Surrogate-model predictions for materials that may not exist (not calculations)

When In0.5Al0.5As0.25P0.75/AlAs on GaAs(001) is calculated with ML-HSE06 + spin-orbit coupling (remark: this method failed a lab check), the conduction band step from In0.5Al0.5As0.25P0.75 to AlAs is -0.1 eV. We ran ML-HSE06 + spin-orbit coupling on In0.3125Ga0.6875P/Al0.875Ga0.125As on InP(001) (remark: this method failed a lab check) and found that its conduction band step from In0.3125Ga0.6875P to Al0.875Ga0.125As is 0.1 eV.